Estimated by a model fitted to DFT

Task: estimate the ML-estimated HSE06 result for Ta substituting for C directly beside a vacancy on the C sublattice in 4H-SiC (space group P63mc) (remark: shallow levels aren't counted).
Answer: ε(+2/+1) − E_V 1 eV

Task: estimate the ML-HSE06 result for an In_Zr substitution paired with zinc on the zirconium site in monoclinic ZrO2 (remark: shallow levels aren't counted).
Answer: charge transition level (0/-1) below the conduction band minimum 4.27 eV

Q: What does ML-r2SCAN give for Si migration by the interstitial mechanism in Al2O3 (space group C2/m) (θ-phase, charge -2)?
A: The long-range migration barrier is 0.92 eV.

Q: What does ML-predicted r2SCAN give for Ta_i in charge state +4 in Cu2O (cuprite)?
A: The migration enthalpy is 0.99 eV.

Task: estimate the ML-predicted HSE06 result for Al on Zn's site next to Zn on O's site in B4 ZnO (remark: shallow levels aren't counted).
Answer: +3/+1 charge-state transition energy above the VBM 1.3 eV

Task: estimate the ML-predicted HSE06 hybrid DFT result for interstitial H next to interstitial vanadium (V, which isn't a vacancy) in HfO2 (space group Pca21).
Answer: binding energy of the complex for neutral pair from neutral constituents (positive means attraction) 2.31 eV

Q: What does ML-HSE06 give for a Cu atom at an interstitial site beside substitutional F on the O sublattice in monoclinic Ga2O3 (remark: shallow levels aren't counted)?
A: The transition level above valence band (+3/+2) is 1.46 eV.

Q: What does estimated HSE06 give for the S_N-Zr_Si complex in orthorhombic Si2N2O?
A: The binding energy (positive if they attract) (S_N(-1) + Zr_Si(0) → S_N–Zr_Si(-1)) is 1.05 eV.